formula & space group & method & remark & result \\
\hline
non-crystalline aluminum silicon tungsten zinc oxide (Al$_{0.37}$Si$_{0.28}$W$_{0.19}$Zn$_{0.16}$O$_{1.845}$) & - & ML-r2SCAN+rVV10 & a learned potential made the glass & formation energy -2.7 eV atom⁻¹ \\
Pd(001) on Ta-terminated Ta$_2$B(001) & - & ML-r2SCAN+rVV10 & this method failed a lab check & ideal work of separation 5.7 J/m^2 \\
cubic FeCo(110)/cubic BAs(110) stack & - & ML-r2SCAN+rVV10 with HSE06 band edges & this method failed a lab check & barrier height Φ$_{Bn}$ 1.2 eV \\
Ti$_3$Pd$_5$ on GaN(000-1) & - & ML-r2SCAN & - & interface energy per unit area 0.8 J/m^2 \\
Fm-3m Pt(100) on P63/mmc Ti2AlN(0001) & - & ML-r2SCAN+rVV10 & this method failed a lab check & ideal work of separation 6.9 J/m^2 \\
orthorhombic AgMgCs$_2$As & Cmcm & ML-r2SCAN & - & predicted band-gap energy 0.5 eV \\
Ni(001) on diamond-type C(110) & - & ML-r2SCAN+rVV10 & this method failed a lab check & ideal work of separation 5.2 J/m^2 \\
monoclinic Pt$_4$La (001) surface & C2/m & ML-RPBE & - & DFT (RPBE) adsorption energy for H* -0.6 eV \\
GaAgPt & Imma & ML-r2SCAN & - & predicted band-gap energy 0.0 eV \\
K3TlSBr8 & C2/m & ML-r2SCAN+rVV10 & - & effective mass of holes 2.5 m₀ \\
monoclinic Ti$_2$ZrRb$_{24}$Sb$_{12}$ (22-1) surface & C2/c & ML-r2SCAN & - & r²SCAN adsorption energy of CO -0.9 eV \\
hexagonal Ru(10-10) on top of cubic CdS(110) & - & ML-r2SCAN+rVV10 & this method failed a lab check & ideal work of separation 2.2 J/m^2 \\